aluminum [#139], dilute limit of Cu doping by ML-r2SCAN meta-GGA → heat of solution with respect to the pure elemental solute 0.01 eV
beta-tungsten, dilute limit of Sc doping by ML-r2SCAN meta-GGA → heat of solution with respect to the pure elemental solute 0.52 eV
Sb [Fd-3m], dilute Ru solute by ML-r2SCAN meta-GGA → heat of solution with respect to the pure elemental solute 1.23 eV
silver, dilute limit of Ni doping by ML-r2SCAN meta-GGA → heat of solution with respect to the pure elemental solute 0.94 eV